- Co2CuGe3 (P21): ML-r²SCAN energy of formation 0.0 eV/atom